Neural-network predictions:

Calculations on Mg₂TaPd₃Sb₃ in Cc with ML-DFT (r2SCAN) yield a mean electron effective mass of 0.84 electron masses.

Calculations on YV₈P₇S₂₅ in Cmmm with ML-r2SCAN+rVV10 yield a mean electron effective mass of 5.4 electron masses.

Calculations on Cs₃Ge₂Br₇ in I4/mmm with ML-r2SCAN+rVV10 yield a mean electron effective mass of 0.225 electron masses.

With ML-r2SCAN+rVV10, without spin-orbit coupling, over all directions, we obtain for BaY₂Se₄ in Pnma a mean electron effective mass of 0.50 electron masses.